Estimates, from a fitted model

Key facts about Zr8C7
• ML-estimated lattice thermal conductivity: 28 W/(m K)

A: RuSi2Te has an ML-estimated lattice thermal conductivity of 11.5 W/m·K.

% O0.99Ir0.01Sb2: ML-estimated lattice thermal conductivity = 2.60 W m⁻¹ K⁻¹

Note that the room-temperature ML-estimated lattice thermal conductivity of Sr0.94Fe3.84Rh0.16Sb12.08 is 2.18 W/(m K).